monoclinic Lu3InBC4 in #10 was studied in ML-PBEsol, where its phonon-limited resistivity at 300 K equals 28.7 μΩ cm. Within ML-r2SCAN, orthorhombic Ac12Sb3Te6As2P in #38 is found to have a phonon-limited resistivity at 300 K of 38.9 μΩ cm. orthorhombic Sr2YSi3Pt3 in #62 was studied in ML-r2SCAN, where its phonon-limited resistivity at 300 K equals 46.0 μΩ cm. cubic Sr3Li2Al3Zn4 in #221 was studied in ML-r2SCAN, where its phonon-limited resistivity at 300 K equals 30.0 μΩ cm.